| Crystal | Space group | Functional | Elastic tensor component C<sub>12</sub> [GPa] |
|---|---|---|---|
| monoclinic CdHg<sub>2</sub>Se<sub>3</sub> | No. 9 | ML-r2SCAN+rVV10 | 47 |
| monoclinic C<sub>18</sub>H<sub>18</sub>O<sub>6</sub>Co | No. 5 | ML-r2SCAN+rVV10 | 13 |
| CrRhPt2 | P4/mmm | ML-r2SCAN meta-GGA | 178 |
| tetragonal Ag<sub>2</sub>CaZn<sub>8</sub> | No. 124 | ML-r2SCAN meta-GGA | 50 |
| tetragonal Co<sub>4</sub>FGe<sub>4</sub>Zr<sub>2</sub> | No. 139 | ML-r2SCAN meta-GGA | 103 |
| monoclinic AsSe<sub>2</sub>SrY<sub>4</sub> | No. 10 | ML-r2SCAN meta-GGA | 31 |
| tetragonal Ni<sub>2</sub>Pd<sub>3</sub>Tc<sub>9</sub>Zn<sub>3</sub> | No. 119 | ML-r2SCAN meta-GGA | 171 |
| LuCuO3 | P-1 | ML-r2SCAN+U | 113 |